Estimates, from a fitted model

# ML-estimated resistivity [μΩ·cm]; ML-estimated melting point T_m [K]; ML-estimated bulk modulus [GPa]
Na5Zr3N: 36.0 924 25.7
PTeZr: 91 1632 60
ZrPC: 90 2053 155
Ge6Mn5ScSi3V6: 165 1586 148
BiLa4Ni4: 149 1176 58
CeSnPt2: 58 1762 123
Gd2FeGe2Au4: 101 1316 109
C6V5Zr: 102 2838 263